Rough figures, taken from calculations and perturbed at random

{"formula": "InGaZnO4", "sg": "P2/m", "case": "nearest-neighbour pair of Li occupying one Zn site and one N atom in place of a host O atom, an ordered alloy", "xc": "approximate HSE06", "binding energy (positive if they attract) (Fermi level at the conduction band's bottom) [eV]": -0.7}
{"formula": "cuprite Cu2O", "case": "vacancy of O next to a vacancy of O", "xc": "approximate HSE06", "binding energy, neutral complex from neutral partners [eV]": -0.26}